Predictions of a model fitted to DFT for real and hypothetical materials.

When RuSc2Y in P4/mmm, no. 123 is calculated with ML-r2SCAN meta-GGA, the longitudinal sound speed is 4.65 km/s. When Ba3Sr2Si4S13 in P4/mmm is calculated with ML-HSE06 hybrid DFT, the predicted least direct gap is 3.68 eV. When Ga2ZnGeO6 in C2/c, no. 15 (300 K) is calculated with ML-r2SCAN meta-GGA, the lattice thermal conductivity is 4.5 W/(m K). We ran ML-r2SCAN meta-GGA on InLiCs2F6 in P-3m1, no. 164 and found that its predicted least direct gap slope with log volume is -2.28 eV. We ran ML-r2SCAN+rVV10 on C10H18Cl4CuN4 in P-1, no. 2 and found that its density is 1.74 g/cm³. When PtNiV6 in P4/mmm, no. 123 is calculated with ML-r2SCAN meta-GGA, the reflectance (650 nm) is 67.3 %. We ran ML-r2SCAN+rVV10 on Rh(111) on ZnO(10−10) (wurtzite structure) and found that its spacing is 2.11 Å. When AlZrAs2 in Pnna, no. 52 is calculated with ML-r2SCANh, the predicted band gap with spin-orbit coupling is 0.10 eV.